Calculated results with some random noise added

{"compound": "wurtzite GaN", "space_group": "P63mc", "system": "C on Ga's site next to interstitial F", "method": "approximate HSE06", "remark": "C_Ga–F_i(+2) can rearrange into a lower defect; C_Ga–F_i can rearrange into a lower defect", "+2/+1 level relative to the VBM [eV]": 0.14}
{"compound": "hexagonal La2O3", "system": "interstitial H and the La monovacancy side by side", "method": "approximate HSE06", "remark": "the host may rearrange around v_La–H_i(+1); the host may rearrange around v_La–H_i(0)", "+1/0 level, VBM-referenced [eV]": 0.77}
{"compound": "4H-SiC", "system": "Mg on Si's site next to Ti on Si's site", "method": "approximate HSE06", "transition level above valence band (+1/0) [eV]": 0.28}
{"compound": "h-BN", "space_group": "P63/mmc", "system": "Mg in place of one B atom beside Al in place of one B atom", "method": "approximate HSE06", "remark": "Al_B–Mg_B(0) has rearranged away from the named sites; Al_B–Mg_B(-1) is lower with its parts further apart", "E_C − ε(0/-1) [eV]": 3.16}
{"compound": "baddeleyite (ZrO2)", "system": "magnesium in place of one zirconium atom paired with silicon on the zirconium site", "method": "approximate HSE06", "remark": "some electrons of Mg_Zr–Si_Zr(-3) may be the host's own", "-2/-3 transition level relative to the CBM (downward) [eV]": 0.35}
{"compound": "baddeleyite-type HfO2", "system": "single Ti atom replacing Hf as a nearest neighbour of one Ca atom in place of a host Hf atom", "method": "approximate HSE06", "remark": "the host may rearrange around Ca_Hf–Ti_Hf(0); the host may rearrange around Ca_Hf(0)", "charge-neutral pair binding energy [eV]": 0.52}
{"compound": "bixbyite Y2O3", "system": "complex of an Al atom occupying an Y site and Ge substituting for Y", "method": "approximate HSE06", "binding energy of the neutral pair [eV]": 1.04}
{"compound": "θ-Al2O3", "system": "interstitial H beside F replacing an O atom", "method": "approximate HSE06", "transition level above valence band (+2/0) [eV]": 3.65}
{"compound": "zinc-blende SiGe", "space_group": "F-43m", "system": "nearest-neighbor pair of an extra, interstitial oxygen atom and a germanium vacancy, an ordered alloy", "method": "approximate HSE06", "remark": "the host may rearrange around v_Ge–O_i(-1); v_Ge–O_i(-2) can rearrange into a lower defect; the host may rearrange around v_Ge–O_i(-2); v_Ge–O_i can rearrange into a lower defect", "ε(-1/-2) measured down from the conduction band edge [eV]": 0.17}
{"compound": "silicon", "system": "S_Si substitution beside substitutional Pt on the Si sublattice", "method": "approximate HSE06", "binding energy of the 0 complex [eV]": 1.81}
{"compound": "wurtzite AlN", "system": "first-neighbour pair formed by an empty N lattice site and C at a site normally held by N", "method": "approximate HSE06", "transition level above valence band (+1/0) [eV]": 1.8}
{"compound": "beta-Ga2O3", "space_group": "C2/m", "system": "titanium atom occupying a gallium site paired with interstitial oxygen", "method": "approximate HSE06", "transition level for +1/-1 relative to the VBM [eV]": 2.18}